The numbers that follow are not calculations or measurements: all are machine-learned estimates of what the specified method would give. Some random noise has been added.

For the relaxed interfacial work of separation for the interface between aluminum(111) and Al-ended aluminum diboride (0001) containing 0.54 ML of hydrogen (remark: this method has passed no lab check, and failed one on pairs that react), the surrogate r²SCAN+rVV10 value is 1.2 J m⁻².
The surrogate r²SCAN+rVV10 functional places the relaxed adhesion energy (work per area to split the interface, minimized over which surface keeps the impurity) for a layer of titanium nitride (001) on a substrate of nickel germanide (111) with manganese at 1/4 monolayer coverage sandwiched between them (remark: this method has passed no lab check, and failed one on pairs that react) at 3.0 J m⁻².
The relaxed adhesion energy (work per area to split the interface, minimized over which surface keeps the impurity) that surrogate r²SCAN+rVV10 assigns to copper(111) deposited over 12.8 boron atoms per square nanometre on hafnium silicate (100) (remark: this method failed a lab check: a work of adhesion's change between two substrates) is 0.9 J m⁻².
The surrogate r²SCAN value of the work of separation for an overlayer of bismuth(0001) on vanadium carbide (001) with 1/3 ML of zirconium at the buried interface (remark: not checked against measurements) is about 0.6 J m⁻².
The surrogate r²SCAN+rVV10 value of the interfacial work of separation for copper(111) on tantalum hemicarbide (01-12) with 4.4e14 atoms/cm² of chlorine trapped beneath the film (remark: this method has passed no lab check, and failed one on pairs that react) is 1.3 J m⁻².
Going by surrogate r²SCAN, the work of separation after relaxation for the Pt₃Sn(111)/V-ended vanadium diboride (0001) boundary decorated with 6.0 boron atoms per square nanometre (remark: not checked against measurements) should be 4.3 J m⁻².
If you need the relaxed work of separation (impurity left on the energetically preferred surface) for cobalt monosilicide (110) coated with copper(001), with a sheet density of 1.3e15 manganese atoms per cm² at the boundary (remark: this method has passed no lab check, and failed one on pairs that react), surrogate r²SCAN+rVV10 gives 3.7 J m⁻².
Using surrogate r²SCAN+rVV10, we find that the separation energy per unit area (after relaxation, impurity kept on the side that minimizes the energy) for gold(001) on β-gallia-type gallium oxide (010) with fluorine at 4.4 atoms per nm² where the two meet (remark: this method failed a lab check: a work of adhesion's change between two substrates) is 1.8 J m⁻².
Here the relaxed work of separation (cost per unit area of detaching the film, with the impurity on the more favourable face) for Al₃Sc(111) on tantalum hemicarbide (0001) with a sheet density of 5.5e14 hydrogen atoms per cm² between them (remark: not checked against measurements) is given by surrogate r²SCAN as about 2.9 J m⁻².
The surrogate r²SCAN+rVV10 value of the interfacial work of separation for titanium aluminide (101) in contact with nickel disilicide (111) across an interface containing a sheet density of 3.0e14 carbon atoms per cm² (remark: this method has passed no lab check, and failed one on pairs that react) is 2.8 J m⁻².
The relaxed work of separation (cost per unit area of detaching the film, with the impurity on the more favourable face) for gold(111)/lithium tantalate (10-10) with 6.4 atoms of magnesium per square nanometre between film and substrate (remark: this method failed a lab check: a work of adhesion's change between two substrates), according to surrogate r²SCAN+rVV10, is 1.7 J m⁻².
If surrogate r²SCAN+rVV10 is used for a layer of thallium(0001) on a substrate of molybdenum disilicide (001) with an amount of chlorine equivalent to 1.44 ML sandwiched between them (remark: this method has passed no lab check, and failed one on pairs that react), the resulting interfacial work of separation is 0.64 J m⁻².
We report the surrogate r²SCAN relaxed film-substrate work of separation for a film of ruthenium(0001) on lead(II) oxide (001) with 11.6 atoms of sulfur per square nanometre at the interface (remark: not checked against measurements) as about 0.1 J m⁻².
Note that the surrogate r²SCAN relaxed separation work for the chromium(110)/tantalum hemicarbide (0001) boundary decorated with phosphorus at 3.3 atoms per nm² (remark: not checked against measurements) is 4.0 J m⁻².
